Surrogate-model predictions

When ZrB₁₂(100) [Fm-3m] on top of HoMg(110) [Pm-3m] is calculated with ML-r2SCAN+rVV10, the interface separation energy is 3.58 J/m^2.
When CoSi₂(110) [Fm-3m] on top of Pd₂B(010) [Pnnm] is calculated with ML-r2SCAN+rVV10, the interface separation energy is 2.93 J/m^2.
We ran ML-r2SCAN+rVV10 on a Ba(110)/SrMoO₃(110) stack (remark: this method has passed no lab check, and failed one on pairs that react) and found that its work of interfacial separation per unit area is 1.45 J/m^2.
When ZrGe₂(001) [Cmcm] on top of Ni₃B(011) [Pnma] is calculated with ML-r2SCAN+rVV10, the interface separation energy is 3.65 J/m^2.
When Pb(001) on Li2SiO3(100) (lithium metasilicate structure) is calculated with ML-r2SCAN+rVV10 (remark: this method failed a lab check: a work of adhesion's change between two substrates), the work of interfacial separation per unit area is 0.27 J/m^2.
When LaRu₂(111) [Fd-3m] on top of PrMg(110) [Pm-3m] is calculated with ML-r2SCAN+rVV10, the interface separation energy is 2.25 J/m^2.
When Cu₃Al(021) [Pmmn] on top of Tm(0001) [P6₃/mmc] is calculated with ML-r2SCAN+rVV10, the interface separation energy is 3.18 J/m^2.
When V(110) [Im-3m] on top of GeSe(100) [Pnma] is calculated with ML-r2SCAN+rVV10 (remark: this method failed a lab check: work of separation), the interface separation energy is 2.85 J/m^2.